# ML estimates for materials that may not exist

compound  space group  system  method  remark  result
Ir(100)/1L-BiOBr contact  -  -  ML-r2SCAN+rVV10  -  work of adhesion W$_{adh}$ for rigid separation 0.71 J/m^2
(Li,Ta)O$_{x}$-inserted amorphous SiO$_{2}$/HfO$_{2}$ (inserted cations: 75% Li, 25% Ta)  -  -  ML-r²SCAN  a learned potential made the glass; this method failed a lab check; the HfO2 is largely crystalline  threshold voltage shift ΔV$_{th}$ -0.818 V
scheelite-type LiYF$_{4}$(112)/Cu$_{3}$Au(111) interface  -  -  ML-r2SCAN+rVV10 with HSE06 band edges  -  n-SBH 4.36 eV
ScPd2Ga  Fm-3m  (221) surface  ML-r2SCAN+rVV10  -  work function φ 3.95 eV
triclinic C$_{9}$H$_{12}$OS$_{5}$  P$\bar{1}$, no. 2  -  ML-r2SCAN, quasi-harmonic to first order  -  average linear CTE at 300 K (r2SCAN) 26.0 10⁻⁶/K
cubic rubidium hexachloroplatinate (110) deposited on orthorhombic YCuS2 (100)  -  -  ML-r2SCAN+rVV10 with HSE06 band edges  -  ΔE$_{v}$ (Rb$_{2}$PtCl$_{6}$ relative to YCuS$_{2}$) -1.85 eV
Mg3(TeO3)2F2  C2/m  -  ML-HSE06  -  predicted band gap 4.96 eV
orthorhombic Ba$_{2}$SrAs$_{4}$  Fdd2, no. 43  W dopant on an As site  ML-HSE06  further charges may be stable  (0/-) CTL above the VBM 1.09 eV
tetragonal Hf$_{2}$Cu$_{2}$Ge (100)  P4/mbm, no. 127  -  ML-r²SCAN  -  E$_{surf}$ 1.99 J/m^2
amorphous Hf0.9La0.1O1.95 on Ge  -  -  ML-r2SCAN with hybrid band edges  a learned potential made the glass; this method failed a lab check  conduction band offset (CBO, Hf$_{0.9}$La$_{0.1}$O$_{1.95}$ relative to Ge) 2.74 eV
cubic Li$_{2}$Pr$_{4}$Zr$_{3}$Se$_{13}$  Pm$\bar{3}$m, no. 221  -  ML-r²SCAN  4f levels left out  predicted band gap 0.61 eV
KCdP3O9  Pnma  Ga on Cd's site, in the growth that favours it most  ML-r2SCAN with HSE06 band edges  further charges may be stable  defect formation energy at mid-gap 0.10 eV
orthorhombic LiNd$_{2}$HO$_{3}$ (101)  Immm, no. 71  from the bulk band edges  ML-HSE06  4f levels left out  VBM depth below vacuum 5.24 eV
orthorhombic Ti$_{4}$AlB$_{4}$  Immm, no. 71  -  ML-r²SCAN  -  elastic shear modulus 170 GPa
melt-quenched amorphous Se$_{69}$As$_{24}$Si$_{7}$  -  -  ML-r2SCAN+rVV10  a learned potential made the glass  E-modulus 13.2 GPa
melt-quenched amorphous Bi$_{2}$O$_{3}$-MgO (molar ratio 80.2:19.8)  -  -  ML-r2SCAN with HSE06's shift  a learned potential made the glass; this method failed a lab check  predicted Tauc band gap 2.98 eV
trigonal HfGe$_{9}$PtF$_{25}$ (10$\bar{1}$0)  P$\bar{3}$, no. 147  -  ML-r²SCAN  -  E$_{surf}$ 0.10 J/m^2
orthorhombic Sc$_{3}$Ga$_{6}$TcAu$_{8}$Sn$_{9}$ (100)  Imm2, no. 44  -  ML-RPBE  -  E$_{ads}$(H) from RPBE -0.01 eV
monoclinic InYb$_{3}$O$_{6}$  Cm, no. 8  calculated at 300 K  ML-r²SCAN  -  monoisotopic lattice thermal conductivity 6.3 W/m·K
tetragonal Be$_{2}$PtN$_{2}$  I4/mmm, no. 139  -  ML-r²SCAN  -  bulk modulus 215 GPa
a-Sc$_{0.9}$Hf$_{0.1}$O$_{1.55}$/GaN interface  -  -  ML-r2SCAN with hybrid band edges  a learned potential made the glass; this method failed a lab check  conduction band offset (CBO, Sc$_{0.9}$Hf$_{0.1}$O$_{1.55}$ relative to GaN) 1.70 eV
amorphous Ti47Ta34Nb19 oxide  -  -  ML-r2SCAN with HSE06's shift  a learned potential made the glass; this method failed a lab check  predicted Tauc band gap 4.17 eV
hexagonal ZrGaB$_{4}$  P6/mmm, no. 191  -  ML-r²SCAN  -  room-temperature resistivity 12.3 micro-ohm cm
tetragonal CaSc$_{5}$Ag$_{4}$  P4/mmm, no. 123  -  ML-r²SCAN  -  elastic shear modulus 29.8 GPa